- Al₀.₅₆₂₅Ga₀.₄₃₇₅As/Zn₀.₇₅Cd₀.₂₅S₀.₄₃₇₅Se₀.₅₆₂₅, strained to GaAs (110): ML-HSE06 + spin-orbit coupling estimated first layer's gap 1.97 eV
- Si₀.₉₆₈₇₅Sn₀.₀₃₁₂₅/In₀.₃₁₂₅Al₀.₆₈₇₅P, strained to GaP (110): ML-HSE06 + spin-orbit coupling estimated first layer's gap 1.09 eV
- Zn0.5Mg0.5S0.625Se0.375/In0.0625Al0.9375As on GaAs(001): ML-HSE06 + spin-orbit coupling estimated first layer's gap 3.29 eV
- Ge0.875Sn0.125/Si0.46875Ge0.53125 on Ge0.9Sn0.1(001): ML-HSE06 + spin-orbit coupling estimated first layer's gap 0.269 eV
- Hg0.5625Mg0.4375Se0.1875Te0.8125/CdTe on GaSb(110): ML-HSE06 + spin-orbit coupling estimated first layer's gap 0.92 eV
- Al₀.₉₃₇₅Ga₀.₀₆₂₅N/Mg₀.₁₂₅Cd₀.₁₂₅Zn₀.₇₅O, strained to GaN (0001): ML-HSE06 + spin-orbit coupling estimated first layer's gap 4.73 eV
- AlAs₀.₃₁₂₅Sb₀.₆₈₇₅/InAs₀.₆₂₅P₀.₁₈₇₅Sb₀.₁₈₇₅, strained to InAs (001): ML-HSE06 + spin-orbit coupling estimated first layer's gap 1.39 eV
- In0.5Ga0.5P/GaP on GaAs(001): ML-HSE06 + spin-orbit coupling estimated first layer's gap 1.95 eV
- MgSe/AlP, strained to InAs (001): ML-HSE06 + spin-orbit coupling estimated first layer's gap 3.15 eV
- In₀.₁₂₅Ga₀.₈₇₅As/In₀.₃₇₅Al₀.₃₁₂₅Ga₀.₃₁₂₅As, strained to InP (001): ML-HSE06 + spin-orbit coupling estimated first layer's gap 0.62 eV
- In₀.₁₂₅Ga₀.₈₇₅As₀.₆₈₇₅P₀.₃₁₂₅/MgTe, strained to In₀.₃₁₂₅Ga₀.₆₈₇₅P (110): ML-HSE06 + spin-orbit coupling estimated first layer's gap 1.53 eV
- In0.125Ga0.875As0.5625P0.4375/In0.25Ga0.75As on AlAs0.5625Sb0.4375(001): ML-HSE06 + spin-orbit coupling estimated first layer's gap 0.84 eV
- InP/Al0.5Ga0.5As on InP(001): ML-HSE06 + spin-orbit coupling estimated first layer's gap 1.39 eV
- GaAs0.3125Sb0.6875/In0.3125Al0.0625Ga0.625As on InP(001): ML-HSE06 + spin-orbit coupling estimated first layer's gap 0.64 eV
- In₀.₀₆₂₅Ga₀.₉₃₇₅As₀.₈₇₅Sb₀.₁₂₅/Al₀.₂₅Ga₀.₇₅As₀.₈₁₂₅Sb₀.₁₈₇₅, strained to In₀.₂₅Ga₀.₇₅As (001): ML-HSE06 + spin-orbit coupling estimated first layer's gap 0.86 eV
- In0.6875Al0.3125As0.625P0.375/In0.5Ga0.5As on CdS0.5625Se0.4375(001): ML-HSE06 + spin-orbit coupling estimated first layer's gap 1.23 eV
- Zn₀.₅₆₂₅Cd₀.₄₃₇₅S₀.₆₂₅Te₀.₃₇₅/In₀.₃₇₅Al₀.₆₂₅As, strained to InP (001): ML-HSE06 + spin-orbit coupling estimated first layer's gap 1.59 eV
- Zn₀.₄₃₇₅Cd₀.₁₈₇₅Mg₀.₃₇₅Se₀.₅₆₂₅Te₀.₄₃₇₅/Zn₀.₀₆₂₅Cd₀.₅₆₂₅Hg₀.₃₇₅Se, strained to Zn₀.₀₆₂₅Cd₀.₅₆₂₅Mg₀.₃₇₅Se (001): ML-HSE06 + spin-orbit coupling estimated first layer's gap 2.06 eV
- In₀.₁₂₅Al₀.₈₇₅As₀.₂₅Sb₀.₇₅/AlSb, strained to GaSb (001): ML-HSE06 + spin-orbit coupling estimated first layer's gap 1.45 eV
- GaAs0.625P0.375/GaP on Al0.6875Ga0.3125P(110): ML-HSE06 + spin-orbit coupling estimated first layer's gap 1.58 eV
- Si₀.₂₅Ge₀.₇₁₈₇₅Sn₀.₀₃₁₂₅/Sn, strained to In₀.₃₇₅Al₀.₆₂₅As (001): ML-HSE06 + spin-orbit coupling estimated first layer's gap 0.488 eV
- In0.3125Al0.4375Ga0.25N/GaN on AlN(0001): ML-HSE06 + spin-orbit coupling estimated first layer's gap 2.59 eV
- In0.8125Ga0.1875As/Al0.4375Ga0.5625Sb on GaSb(001): ML-HSE06 + spin-orbit coupling estimated first layer's gap 0.240 eV
- In₀.₁₂₅Ga₀.₈₇₅As/InP₀.₈₇₅Sb₀.₁₂₅, strained to InP (001): ML-HSE06 + spin-orbit coupling estimated first layer's gap 0.61 eV
- Hg₀.₃₇₅Zn₀.₆₂₅S₀.₆₂₅Se₀.₃₇₅/ZnSe, strained to Zn₀.₁₂₅Cd₀.₈₇₅Te (001): ML-HSE06 + spin-orbit coupling estimated first layer's gap 0.386 eV
- CdSe0.875Te0.125/CdS on InP(110): ML-HSE06 + spin-orbit coupling estimated first layer's gap 1.17 eV
- AlAs₀.₈₇₅P₀.₁₂₅/In₀.₂₅Al₀.₆₂₅Ga₀.₁₂₅As, strained to GaAs (001): ML-HSE06 + spin-orbit coupling estimated first layer's gap 1.98 eV
- MgS₀.₁₂₅Se₀.₀₆₂₅Te₀.₈₁₂₅/Hg₀.₅Cd₀.₅Se₀.₀₆₂₅Te₀.₉₃₇₅, strained to CdTe (001): ML-HSE06 + spin-orbit coupling estimated first layer's gap 2.63 eV
- In₀.₃₇₅Al₀.₆₂₅P/GaSb, strained to GaAs (110): ML-HSE06 + spin-orbit coupling estimated first layer's gap 2.18 eV
- Al₀.₈₇₅Ga₀.₁₂₅P₀.₆₈₇₅Sb₀.₃₁₂₅/AlP, strained to GaAs (001): ML-HSE06 + spin-orbit coupling estimated first layer's gap 1.43 eV
- In0.6875Al0.1875Ga0.125As/Si0.0625Ge0.84375Sn0.09375 on Si0.75Ge0.25(001): ML-HSE06 + spin-orbit coupling estimated first layer's gap 0.71 eV
- Si/Al₀.₈₇₅Ga₀.₁₂₅As₀.₉₃₇₅P₀.₀₆₂₅, strained to GaAs (001): ML-HSE06 + spin-orbit coupling estimated first layer's gap 0.76 eV